# Predictions of a model fitted to DFT for known or invented materials

Q: What does ML-DFT-HSE06 give for amorphous Si46Sr39Ta15 oxynitride with 21% N (remark: a learned potential made the glass)?
A: The predicted gap with tail states is 4.1 eV.

Task: estimate the ML-DFT-HSE06 result for amorphous Si5Ga6S89 (remark: a learned potential made the glass).
Answer: predicted gap without tail states 2.9 eV

Task: estimate the ML-r²SCAN+D3 result for amorphous As34Se41S25 (remark: a learned potential made the glass).
Answer: predicted gap without tail states 1.8 eV

Task: estimate the ML-DFT-r2SCAN result for non-crystalline Ta0.71La0.29O1.69N0.35 (remark: a learned potential made the glass).
Answer: predicted gap with tail states 3.1 eV